Compound & Space group & System & Theory & Remark & Result \\
\hline
YScO$_{2}$Se & P2$_{1}$/m & nitrogen substituting for selenium, in the growth limit that most favours this defect & ML-r2SCAN with HSE06 band edges & further charges may be stable & formation energy with Fermi level in mid gap 2.78 eV \\
Rb$_{3}$PaGe$_{2}$Se$_{6}$ & C2/m & nitrogen substituting for germanium & an ML model of the study of a defect (r2SCAN, against HSE06's band edges) & further charges may be stable & defect's formation energy in mid-gap, under the growth that favours it 2.56 eV \\
Cu$_{2}$CdSnSe$_{3}$S & Cm & carbon interstitial & an ML model of the study of a defect (r2SCAN, against HSE06's band edges) & further charges may be stable & defect's formation energy in mid-gap, under the growth that favours it 4.08 eV \\
B$_{7}$AsP$_{6}$ & P3m1 & hydrogen interstitial & an ML model of the study of a defect (r2SCAN, against HSE06's band edges) & further charges may be stable & defect's formation energy in mid-gap, under the growth that favours it 3.16 eV \\
K$_{3}$Al$_{2}$P$_{3}$ & P2$_{1}$/m & potassium vacancy, in the growth limit that most favours this defect & ML-r2SCAN+rVV10 with HSE06 band edges & further charges may be stable & formation energy with Fermi level in mid gap 0.04 eV \\
AgPS & Pnma & zinc interstitial & an ML model of the study of a defect (r2SCAN, against HSE06's band edges) & further charges may be stable & defect's formation energy in mid-gap, under the growth that favours it 2.71 eV \\
CaGa2S4 & Fddd & Ge on Ga's site, in the growth that favours it most & ML-r2SCAN with HSE06 band edges & further charges may be stable & formation energy with Fermi level in mid gap 0.52 eV \\